Estimates from a network trained on simulations (not calculations)

At the ML-r²SCAN level, Fe3Co8Ni26OsPt18 (P-62m) shows an interband ε2 at 5 eV of 5.63.
According to ML-r²SCAN, ErSi2Ni7Ir (P-1) has an interband ε2 at 5 eV of 7.02.